Values estimated by a neural network for known or invented materials (not calculations):

crystal	symmetry	case	method	remark	result
YCu2 on β-Ga2O3(001)	-	-	ML-r2SCAN with HSE06 band edges	this method failed a lab check	Φ$_{Bn}$ -0.04 eV
Cu2 Sn1 Ti1	P6$_3$/mmc	-	ML-DFT (r2SCAN)	-	free-carrier plasma frequency 1.98 eV
C$_8$H$_{30}$N$_4$O$_{12}$As$_4$	P-1	-	ML-hybrid DFT (HSE06)	-	predicted energy band gap 6.30 eV
As2 Ca2 Zn1	I4/mmm	(001) surface plane, from the bulk band edges	ML-hybrid DFT (HSE06)	-	ionization potential (IP) 2.91 eV